Calculated results with some random noise added

Task: estimate the approximate HSE06 result for Ge replacing a Si atom next to S in place of one Si atom in silicon.
Answer: E_C − ε(+1/0) 0.2 eV